Estimated by a model fitted to DFT

formula  functional  remark  result
orthorhombic potassium cuprate(III) (110) grown on orthorhombic YCuS2(100)  surrogate r²SCAN+rVV10  -  work of interfacial separation 0.94 J m⁻²
Ibam Ti6Ge5(110) on Pm-3m TiIr3(111)  surrogate r²SCAN+rVV10  -  work of interfacial separation 4.88 J m⁻²
L12 TmIn3(110) grown on tetragonal copper aluminum diselenide (110)  surrogate r²SCAN+rVV10  this method failed a lab check: work of separation  work of interfacial separation 1.16 J m⁻²
hexagonal SrPd5(10-10) grown on rhombohedral RbSmSe2(10-11)  surrogate r²SCAN+rVV10  this method failed a lab check: work of separation  work of interfacial separation 1.18 J m⁻²
tetragonal tetrapalladium sulfide (001) grown on body-centered cubic tantalum(100)  surrogate r²SCAN+rVV10  -  work of interfacial separation 5.31 J m⁻²
B32 LiGa(100) grown on defect chalcopyrite zinc indium telluride (001)  surrogate r²SCAN+rVV10  this method failed a lab check: work of separation  work of interfacial separation 1.21 J m⁻²
Nb-terminated Nb2AlC(0001) (211 MAX structure) with a copper(111) overlayer  surrogate r²SCAN+rVV10  this method has passed no lab check, and failed one on pairs that react  work of separation (WoS) 4.28 J m⁻²
I-42d AgGaTe2(101) on P63/mmc LaSeF(0001)  surrogate r²SCAN+rVV10  -  work of interfacial separation 0.52 J m⁻²
P42/nmc ZrO2(001) on P4/nmm Ba2OTe(001)  surrogate r²SCAN+rVV10  -  work of interfacial separation 0.65 J m⁻²
tantalum(V) nitride (110) (pseudobrookite structure) with a gold(001) overlayer  surrogate r²SCAN+rVV10  this method failed its lab check  work of separation (WoS) 1.11 J m⁻²
orthorhombic calcium bromide (010) grown on rhombohedral NaScO2(10-14)  surrogate r²SCAN+rVV10  -  work of interfacial separation 0.4 J m⁻²
B-terminated niobium diboride (0001) (aluminium diboride structure) with an iridium(111) overlayer  surrogate r²SCAN+rVV10  this method has passed no lab check, and failed one on pairs that react  work of separation (WoS) 4.48 J m⁻²
Pm-3m Ca3PN(110) on Fd-3m Ag2MoO4(110)  surrogate r²SCAN+rVV10  -  work of interfacial separation 2.22 J m⁻²
tantalum nitride (11-20) [P-62m] grown on matlockite-type barium hydride chloride (101)  surrogate r²SCAN+rVV10  this method failed a lab check: work of separation  work of interfacial separation 0.58 J m⁻²
F-43m CdS(110) on P-4m2 AlGaAs2(001) [zincblende (100)]  surrogate r²SCAN+rVV10  -  work of interfacial separation 0.72 J m⁻²
hexagonal niobium diselenide (0001) grown on trigonal GST(0001)  surrogate r²SCAN+rVV10  this method failed a lab check: work of separation  work of interfacial separation 0.33 J m⁻²
tetragonal titanium aluminide (001) grown on CrB-type nickel monoboride (111)  surrogate r²SCAN+rVV10  -  work of interfacial separation 4.88 J m⁻²
cubic V3Ge(100) grown on trigonal hafnium ditelluride (0001)  surrogate r²SCAN+rVV10  -  work of interfacial separation 1.45 J m⁻²
Fddd TiSi2(010) on I-42d CuBS2(103)  surrogate r²SCAN+rVV10  this method failed a lab check: work of separation  work of interfacial separation 1.59 J m⁻²
monoclinic Co2Al9(001) grown on tetragonal copper aluminum disulfide (110)  surrogate r²SCAN+rVV10  this method failed a lab check: work of separation  work of interfacial separation 1.21 J m⁻²
Fm-3m ErAs(100) on Fd-3m LiGa(100)  surrogate r²SCAN+rVV10  -  work of interfacial separation 1.09 J m⁻²
hexagonal lithium peroxide (10-10) grown on tetragonal copper aluminum disulfide (101)  surrogate r²SCAN+rVV10  -  work of interfacial separation 0.31 J m⁻²
C2/m CoGe(001) on Pnma CaH2(011)  surrogate r²SCAN+rVV10  this method failed a lab check: work of separation  work of interfacial separation 2.31 J m⁻²
bcc chromium(110) grown on orthorhombic tin monosulfide (100)  surrogate r²SCAN+rVV10  this method failed a lab check: work of separation  work of interfacial separation 2.12 J m⁻²
calcium titanate (100) (orthorhombic perovskite structure) with a copper(001) overlayer  surrogate r²SCAN+rVV10  this method failed a lab check: a work of adhesion's change between two substrates  work of separation (WoS) 1.05 J m⁻²
tetragonal Ir3Si(001) grown on tetragonal tin monoxide (001)  surrogate r²SCAN+rVV10  this method failed a lab check: work of separation  work of interfacial separation 2.47 J m⁻²
hexagonal titanium diboride (0001) grown on orthorhombic Ti3B4(001)  surrogate r²SCAN+rVV10  -  work of interfacial separation 4.65 J m⁻²
cubic hafnium oxide (110) grown on cubic gallium antimonide (110)  surrogate r²SCAN+rVV10  -  work of interfacial separation 0.96 J m⁻²
H-phase Ti2AlN(0001) grown on delafossite PtCoO2(0001)  surrogate r²SCAN+rVV10  -  work of interfacial separation 7.97 J m⁻²
hexagonal rhenium(0001) grown on orthorhombic scandium monosilicide (001)  surrogate r²SCAN+rVV10  -  work of interfacial separation 3.58 J m⁻²
orthorhombic molybdenum diphosphide (010) grown on tetragonal Ba2HfS4(001)  surrogate r²SCAN+rVV10  this method failed a lab check: work of separation  work of interfacial separation 0.64 J m⁻²
Sc-terminated scandium diboride (11−21) (aluminium diboride structure) with a copper(111) overlayer  surrogate r²SCAN+rVV10  this method has passed no lab check, and failed one on pairs that react  work of separation (WoS) 2.43 J m⁻²